The following values are all machine-learning estimates of the named functional's results, rather than calculations or measurements. Some random noise has been added.

For a film of CuAu(101) on tetragonal zirconia-type ZrO2(001) with fluorine impurities at 1.0e15 cm⁻² at the interface (remark: not checked against measurements), the relaxed separation energy per unit area at the ML-estimated r²SCAN level of theory is 1.2 J/m2.
What does ML-estimated HSE give for the complex binding energy for neutral defects (positive means attraction) of the Cl_i–Si_O pair in monoclinic ZrO2? 3.0 eV.
ML-estimated r²SCAN puts the interface segregation energy for aluminum at a site normally held by Si at an interface site in the ZrAs/Si(111) stack (remark: an idealized interface) at -1.0 eV.
At the ML-estimated r²SCAN level, the relaxed separation energy per unit area for Sn(100)/Mo2N(101) with sulfur at 2.6 atoms per nm² between film and substrate (remark: not checked against measurements) is about 0.74 J/m2.
Using ML-estimated HSE, we find that the binding energy (positive if they attract) (between neutral defects) for the Cr-Zr pair (Cr_Ge–Zr_Ge) in diamond-cubic Ge (Fd3̄m, cubic) is 1.6 eV.
Estimated trapping energy (energy released when the neutral cluster binds one more neutral interstitial) for the titanium interstitial attached to the Be2V cluster in diamond cubic Si (Fd-3m) (ML-estimated HSE): 2.26 eV.
With exchange and correlation described by ML-estimated HSE, the vacancy-dopant cluster binding energy (amount by which the neutral cluster lies below all its isolated neutral parts) for a single Sn2Ga2V defect in diamond-cubic germanium is 2.7 eV.
